C16H13NO3S (P-1) was studied in ML-HSE06, where its estimated energy band gap equals 3.53 eV.
Within an ML model of an optimally tuned hybrid with spin-orbit coupling, ordered ZnTe₀.₂Se₀.₈ (I4̄) is found to have an estimated energy band gap of 2.59 eV.